Estimated by a model fitted to DFT

413 MAX phase AlTi4N3(0001)/cubic V3Ge(100) was studied in estimated r2SCAN+rVV10, where its work of separation W_sep equals 4.5 J m⁻². tetragonal PdHg(111)/orthorhombic Mg2SiO4(100) was studied in estimated r2SCAN+rVV10 (remark: this method failed a lab check: work of separation), where its work of separation W_sep equals 0.92 J m⁻². Within estimated r2SCAN+rVV10, orthorhombic ScGe(001)/CuAu-I-type MnPt(001) is found to have a work of separation W_sep of 3.05 J m⁻². Within estimated r2SCAN+rVV10, orthorhombic SrZnO2(101)/monoclinic Ga2Se3(010) is found to have a work of separation W_sep of 0.87 J m⁻². Fm-3m GdSb(100) on P-421c Pd4S(001) was studied in estimated r2SCAN+rVV10, where its work of separation W_sep equals 2.86 J m⁻². tetragonal Pd4S(001)/trigonal Sb2Te(0001) was studied in estimated r2SCAN+rVV10, where its work of separation W_sep equals 2.19 J m⁻². cubic MgAg(110)/orthorhombic P(010) was studied in estimated r2SCAN+rVV10 (remark: this method failed a lab check: work of separation), where its work of separation W_sep equals 1.02 J m⁻². Within estimated r2SCAN+rVV10, 3C-Ag(111)/monoclinic BiO2(111) (remark: this method failed a lab check: work of separation) is found to have a work of separation W_sep of 1.83 J m⁻². an Au(111)/LiYF4(112) stack was studied in estimated r2SCAN+rVV10 (remark: this method failed a lab check: a work of adhesion's change between two substrates), where its work of separation W_sep equals 0.38 J m⁻². Within estimated r2SCAN+rVV10, hexagonal AlN(0001)A/hexagonal ZnO(0001)A is found to have a work of separation W_sep of 2.82 J m⁻². hexagonal Re(10-10)/orthorhombic ZrSi(001) was studied in estimated r2SCAN+rVV10, where its work of separation W_sep equals 4.06 J m⁻². P63/mmc Ti2GaN(0001) on Fm-3m Rb2Se(110) was studied in estimated r2SCAN+rVV10 (remark: this method failed a lab check: work of separation), where its work of separation W_sep equals 1.05 J m⁻². Within estimated r2SCAN+rVV10, a Pb(111)/Ta-terminated Ta2N(10−11) stack (remark: this method has passed no lab check, and failed one on pairs that react) is found to have a work of separation W_sep of 2.68 J m⁻². a Pb(111)/Si2N2O(110) stack was studied in estimated r2SCAN+rVV10 (remark: this method failed its lab check), where its work of separation W_sep equals 0.86 J m⁻². Within estimated r2SCAN+rVV10, C2/m Pt3Si(10-1) on Fm-3m Mg2Si(110) (remark: this method failed a lab check: work of separation) is found to have a work of separation W_sep of 2.87 J m⁻². Within estimated r2SCAN+rVV10, cubic antiperovskite Sr3BiN(110)/sillenite-type Bi12GeO20(110) is found to have a work of separation W_sep of 1.78 J m⁻². hexagonal Nb5N6(10-10)/tetragonal InBi(001) was studied in estimated r2SCAN+rVV10, where its work of separation W_sep equals 1.6 J m⁻². Within estimated r2SCAN+rVV10, tetragonal SrWO4(101)/tetragonal La2O2Te(101) is found to have a work of separation W_sep of 0.79 J m⁻². rhombohedral RbHoO2(10-11)/SiO2(100) [P41212] was studied in estimated r2SCAN+rVV10, where its work of separation W_sep equals 1.85 J m⁻². Within estimated r2SCAN+rVV10, P63/mmc WB2(0001) on Fd-3m YPt2(110) is found to have a work of separation W_sep of 4.38 J m⁻². cubic La(111)/cubic LaPt2(111) was studied in estimated r2SCAN+rVV10, where its work of separation W_sep equals 2.57 J m⁻². R-3m KPrS2(10-14) on P42/mnm MgF2(100) was studied in estimated r2SCAN+rVV10, where its work of separation W_sep equals 0.42 J m⁻². Within estimated r2SCAN+rVV10, CaCu5-type ThIr5(10-10)/body-centered cubic W(111) is found to have a work of separation W_sep of 5.39 J m⁻². Within estimated r2SCAN+rVV10, Pnma Ru2Si(100) on P-6m2 MoC(11-20) is found to have a work of separation W_sep of 4.93 J m⁻². Within estimated r2SCAN+rVV10, hexagonal Mn5Ge3(10-10)/tetragonal InGaSb2(100) [zincblende (110)] (remark: this method failed a lab check: work of separation) is found to have a work of separation W_sep of 1.32 J m⁻². Rh(001) on MoSi2(101) (molybdenum disilicide structure) was studied in estimated r2SCAN+rVV10 (remark: this method has passed no lab check, and failed one on pairs that react), where its work of separation W_sep equals 5.11 J m⁻². tetragonal Bi2O2Se(101)/rhombohedral CdCl2(0001) was studied in estimated r2SCAN+rVV10, where its work of separation W_sep equals 0.26 J m⁻². Within estimated r2SCAN+rVV10, face-centered cubic Al(111)/hexagonal TaS2(0001) is found to have a work of separation W_sep of 1.15 J m⁻². Within estimated r2SCAN+rVV10, C2/m Al2O3(100) on I-42m Cu2CdGeSe4(001) is found to have a work of separation W_sep of 0.4 J m⁻². Within estimated r2SCAN+rVV10, hexagonal Sr(10-11)/cubic RuAl(100) is found to have a work of separation W_sep of 2.53 J m⁻². Within estimated r2SCAN+rVV10, rhombohedral Sb(0001)/B2 ThTe(110) is found to have a work of separation W_sep of 1.02 J m⁻². cubic YbHg(110)/cubic MgAg(100) was studied in estimated r2SCAN+rVV10, where its work of separation W_sep equals 1.84 J m⁻².